Estimates from a network trained on simulations for possibly hypothetical materials (not calculations):

P6/mmm ThNi2(0001) on P63/mmc Zr(10-11), fit 2 / ML-r²SCAN+rVV10 (remark: this method failed a lab check) / separation work 4.85 J m⁻²
silver(111) [Fm-3m] covered by zinc(0001) [P63/mmc], lattice match 3 / ML-r²SCAN+rVV10 (remark: this method failed a lab check) / separation work 1.71 J m⁻²